compound  symmetry  functional  bulk modulus B<sub>0</sub> [GPa]
tetragonal Ag<sub>2</sub>Ga<sub>4</sub>PtSi<sub>5</sub>Zr<sub>10</sub>  P4/mmm, no. 123  ML-r²SCAN  130
hexagonal CdNa<sub>2</sub>OS  P6<sub>3</sub>/mmc, no. 194  ML-r²SCAN+rVV10  50.3
orthorhombic HfLiRbTe<sub>3</sub>  Cmcm, no. 63  ML-r²SCAN+rVV10  26.2
trigonal Ge<sub>3</sub>S<sub>2</sub>Se  P3m1, no. 156  ML-r²SCAN  27.8